Compound  Theory  ρ [g/cm^3]
a-Al$_{6}$As$_{11}$Te$_{83}$  an ML model of a learned potential  5.57
a-Ga$_{2}$Si$_{9}$Te$_{7}$Se$_{82}$  an ML model of a learned potential  4.01
a-Ge$_{13}$As$_{40}$Te$_{38}$Se$_{9}$  an ML model of a learned potential  4.99
amorphous Y47Al34Si19 oxide  an ML model of a learned potential  4.00
a-Bi$_{13}$Si$_{15}$Te$_{33}$Se$_{8}$S$_{31}$  an ML model of a learned potential  4.00
a-(Y$_{2}$O$_{3}$)$_{0.351}$(TiO$_{2}$)$_{0.338}$(SiO$_{2}$)$_{0.311}$  an ML model of a learned potential  4.39
a-Ta$_{20}$As$_{9}$Sb$_{17}$Se$_{54}$  an ML model of a learned potential  5.40
amorphous Si93Ta7 oxynitride with 40% N  an ML model of a learned potential  3.09
a-Si$_{44}$Te$_{46}$Se$_{10}$  an ML model of a learned potential  3.96
a-Ta$_{0.44}$Si$_{0.36}$La$_{0.2}$O$_{1.315}$N$_{0.537}$  an ML model of a learned potential  5.98
a-Ga$_{13}$Ge$_{28}$Te$_{59}$  an ML model of a learned potential  5.29
amorphous Se48La25Mg15Ti12 oxide  an ML model of a learned potential  4.40
amorphous Si71Al22Ta7 oxide  an ML model of a learned potential  2.63
a-Ga$_{9}$Ge$_{12}$Te$_{79}$  an ML model of a learned potential  5.42
a-(La$_{2}$O$_{3}$)$_{0.331}$(SiO$_{2}$)$_{0.462}$(Al$_{2}$O$_{3}$)$_{0.208}$  an ML model of a learned potential  4.42
amorphous S81Sc19 oxynitride with 29% N  an ML model of a learned potential  3.23